Surrogate-model predictions

| Crystal | Functional | Remark | W_sep [J m⁻²] |
|---|---|---|---|
| P-3m1 ZrTe2(0001) on Pm-3m LuPd(111) | surrogate r²SCAN+rVV10 | - | 1.4 |
| ZrMo₂(100) [Fd-3m]/CuAl(001) [C2/m] junction | surrogate r²SCAN+rVV10 | - | 3.75 |
| LaAlO₃(11-20) [R-3c]/BiVO₄(010) [Pbcn] junction | surrogate r²SCAN+rVV10 | - | 1.02 |
| Cu(111) [Fm-3m]/PtSn₂(111) [Fm-3m] junction | surrogate r²SCAN+rVV10 | - | 1.88 |
| ZnSe(110) [F-43m]/TlI(111) [Cmcm] junction | surrogate r²SCAN+rVV10 | - | 0.43 |
| LiZnN(110) [F-43m]/CeO₂(110) [Fm-3m] junction | surrogate r²SCAN+rVV10 | - | 1.68 |
| Fm-3m Rh2P(111) on P63/mmc Tc(10-10) | surrogate r²SCAN+rVV10 | - | 3.5 |
| Ir₂P(100) [Fm-3m]/PrOCl(001) [P4/nmm] junction | surrogate r²SCAN+rVV10 | this method failed a lab check: work of separation | 0.99 |